According to ML-r2SCAN, quasi-harmonic to first order, Nb2Hg2O7 (space group P2_1) has a mean linear thermal expansion coefficient at 300 K from r2SCAN of 8.7 10⁻⁶/K.
At the ML-DFT (r2SCAN) level, PtSi3 deposited on HfO2, interfacial oxygen 7 nm⁻² (remark: a learned potential made the glass) shows a work of separation with slabs frozen at the interface geometry of 3.10 J/m^2.